Machine-learning estimates, not calculations

According to estimated r²SCAN+rVV10, the hexagonal Ti2InN(0001)/triclinic Nb2Se9(010) interface (remark: this method failed a lab check: work of separation) has a work of separation of 3.6 J/m². At the estimated r²SCAN+rVV10 level, the hexagonal NbN(10-11)/chalcopyrite-type CuPN2(100) interface (remark: this method failed a lab check: work of separation) shows a work of separation of 3.4 J/m². According to estimated r²SCAN+rVV10, I4/mcm W5Si3(100) on I4/mmm Pt2Si(101) has a work of separation of 3 J/m². According to estimated r²SCAN+rVV10, Pm-3m NiAl(110) on P63/mmc PdTe(10-11) has a work of separation of 2 J/m². According to estimated r²SCAN+rVV10, R-3m SrSn2As2(0001) on Im-3m K(111) has a work of separation of 0.6 J/m². At the estimated r²SCAN+rVV10 level, the β-Ta2N(0001)/cubic InSb(100) interface (remark: this method failed a lab check: work of separation) shows a work of separation of 2.7 J/m². At the estimated r²SCAN+rVV10 level, the bcc Mo(110)/rhombohedral Bi(0001) interface shows a work of separation of 1.5 J/m². According to estimated r²SCAN+rVV10, Sr(111) on Ta-ended TaB2(0001) (aluminium diboride structure) (remark: this method has passed no lab check, and failed one on pairs that react) has a work of separation of 2 J/m². According to estimated r²SCAN+rVV10, the TiSi2(010) [Cmcm]/MoSi2-type TaNi2(112) interface has a work of separation of 4.8 J/m². At the estimated r²SCAN+rVV10 level, I4/m Ti5Te4(110) on I4/m Hf5Te4(110) shows a work of separation of 0.7 J/m². According to estimated r²SCAN+rVV10, the hexagonal Hf(10-10)/SiC(110) [F-43m] interface (remark: this method failed a lab check: work of separation) has a work of separation of 4.5 J/m². According to estimated r²SCAN+rVV10, the tetragonal VNi3(001)/trigonal Sm2O2Se(01-11) interface (remark: this method failed a lab check: work of separation) has a work of separation of 2.2 J/m². At the estimated r²SCAN+rVV10 level, the orthorhombic W2C(010)/cubic HoTl(110) interface shows a work of separation of 3.6 J/m². According to estimated r²SCAN+rVV10, a Zr(0001)/CuAl2-type W2B(101) stack (remark: this method has passed no lab check, and failed one on pairs that react) has a work of separation of 5.2 J/m². At the estimated r²SCAN+rVV10 level, the rhombohedral PdCoO2(0001)/B2 TiRe(111) interface shows a work of separation of 5.4 J/m². At the estimated r²SCAN+rVV10 level, the B27-TiB(001)/trigonal CdAs2O6(10-10) interface (remark: this method failed a lab check: work of separation) shows a work of separation of 4.9 J/m².